Approximate values from a learned model for real and hypothetical materials (not simulated directly):

non-crystalline Pb0.41Si0.34Ba0.25O1.34 by ML-r2SCAN with HSE06's shift (remark: a learned potential made the glass; this method failed a lab check) => estimated optical gap E_opt from Tauc extrapolation 3.4 eV
amorphous Si46La33Ni14Y7 oxide by ML-r2SCAN with HSE06's shift (remark: a learned potential made the glass; this method failed a lab check) => estimated optical gap E_opt from Tauc extrapolation 5.5 eV
non-crystalline Zn0.69Zr0.17Al0.14O1.24 by ML-r2SCAN with HSE06's shift (remark: a learned potential made the glass; this method failed a lab check) => estimated optical gap E_opt from Tauc extrapolation 3.4 eV
non-crystalline Si0.81Al0.11P0.08Ox by ML-r2SCAN with HSE06's shift (remark: a learned potential made the glass; this method failed a lab check) => estimated optical gap E_opt from Tauc extrapolation 7.5 eV
amorphous Al53Ti47 oxynitride with 15% N by ML-r2SCAN with HSE06's shift (remark: a learned potential made the glass; this method failed a lab check) => estimated optical gap E_opt from Tauc extrapolation 3.7 eV
amorphous Hf75Cu14La11 oxide by ML-r2SCAN with HSE06's shift (remark: a learned potential made the glass; this method failed a lab check) => estimated optical gap E_opt from Tauc extrapolation 4.5 eV
non-crystalline Si0.51Se0.49 by ML-r2SCAN with HSE06's shift (remark: a learned potential made the glass; this method failed a lab check) => estimated optical gap E_opt from Tauc extrapolation 1.9 eV
non-crystalline Si0.63Sc0.24Ba0.13O1.75 by ML-r2SCAN with HSE06's shift (remark: a learned potential made the glass; this method failed a lab check) => estimated optical gap E_opt from Tauc extrapolation 6.2 eV
non-crystalline Se0.6Ge0.22Sb0.18 by ML-r2SCAN with HSE06's shift (remark: a learned potential made the glass; this method failed a lab check) => estimated optical gap E_opt from Tauc extrapolation 1.4 eV
amorphous Ta76Ge16W4Si4 oxide by ML-r2SCAN with HSE06's shift (remark: a learned potential made the glass; this method failed a lab check) => estimated optical gap E_opt from Tauc extrapolation 4.6 eV
non-crystalline silicon magnesium scandium oxynitride (Si0.56Mg0.24Sc0.2O0.617N0.695) by ML-r2SCAN with HSE06's shift (remark: a learned potential made the glass; this method failed a lab check) => estimated optical gap E_opt from Tauc extrapolation 4.4 eV
non-crystalline Ge0.54Bi0.34Ti0.12O1.83 by ML-r2SCAN with HSE06's shift (remark: a learned potential made the glass; this method failed a lab check) => estimated optical gap E_opt from Tauc extrapolation 4.1 eV